# A fitted model's guesses for materials that may not exist (not simulated directly)

Compound  Symmetry  System  Functional  Remark  Result
Cs₃Tl₇I₂Br  P6̄m2  -  ML-r2SCAN  -  E_f -0.71 eV/atom
TiSi(001)–Pt(111) interface  -  -  ML-r2SCAN+rVV10  this method failed a lab check  W_sep 4.61 J m⁻²
Hf-Y-O-N glass (cation ratio Hf:Y = 88:12, N/(N+O) = 0.2)  -  -  ML-r2SCAN with HSE06's shift  a learned potential made the glass; this method failed a lab check  estimated optical gap E_opt from Tauc extrapolation 3.93 eV
GaAs0.5P0.5/Al0.875Ga0.125As0.875P0.125 on In0.3125Al0.6875P(001)  -  -  ML-HSE06 with spin–orbit coupling  this method failed a lab check  valence band offset (GaAs₀.₅P₀.₅ relative to Al₀.₈₇₅Ga₀.₁₂₅As₀.₈₇₅P₀.₁₂₅) 0.33 eV
NiBi2O4  P42/mbc  -  ML-r2SCAN  without LO-TO splitting  maximum zone-center phonon frequency (no LO-TO splitting) 648 cm-1
zinc  Pm3̄n  (321) face  ML-RPBE  -  CO adsorption energy (RPBE) -0.18 eV
AgPtSbO₄  Imma  -  ML-r2SCAN  -  elastic shear modulus 29.8 GPa
AlBGeOx glass (Al:B:Ge = 58:27:15)  -  -  ML-r2SCAN+rVV10  a learned potential made the glass  formation energy E_f -2.76 eV/atom